Machine-learning estimates for real and hypothetical materials (not simulated directly).

ML-r2SCAN+rVV10 with HSE06 band edges run on single-layer arsenene supported on Mg(10-10) (remark: this method failed a lab check) finished: E_c − E_F at the interface = 0.50 eV
ML-r2SCAN+rVV10 with HSE06 band edges run on single-layer WSe2 supported on Mo(110) (remark: this method failed a lab check) finished: E_c − E_F at the interface = 0.74 eV
ML-r2SCAN+rVV10 with HSE06 band edges run on single-layer antimonene supported on Ir(110) (remark: this method failed a lab check) finished: E_c − E_F at the interface = 0.96 eV
ML-r2SCAN+rVV10 with HSE06 band edges run on single-layer MoSi2N4 supported on Cu(111) (remark: this method failed a lab check) finished: E_c − E_F at the interface = 0.60 eV
ML-r2SCAN+rVV10 with HSE06 band edges run on single-layer PtS2 supported on Zr(0001) (remark: this method failed a lab check) finished: E_c − E_F at the interface = 1.83 eV
ML-r2SCAN+rVV10 with HSE06 band edges run on single-layer phosphorene supported on Co(0001) (remark: this method failed a lab check) finished: E_c − E_F at the interface = 0.57 eV
ML-r2SCAN+rVV10 with HSE06 band edges run on single-layer PbI2 supported on RhTe2 (remark: this method failed a lab check) finished: E_c − E_F at the interface = 0.78 eV
ML-r2SCAN+rVV10 with HSE06 band edges run on monolayer WSi2N4 on Rh(111) (remark: this method failed a lab check) finished: E_c − E_F at the interface = 1.37 eV